ML estimates for materials that may not exist (not simulated directly):

With ML-HSE06 + SOC, we obtain for the In0.5Ga0.5As0.4375P0.5625–ZnSe heterointerface, strained to GaAs (001) an estimated bandgap of ZnSe of 2.33 eV.